# ML estimates for materials that may not exist

ML-r²SCAN predicts that hexagonal Ni2Ti3Ru(10-10) [P63/mmc, no. 194] has a work function of 3.98 eV.
ML-GGA-PBEsol predicts that cubic V3Si(221) [Fm-3m, no. 225] has a work function of 4.15 eV.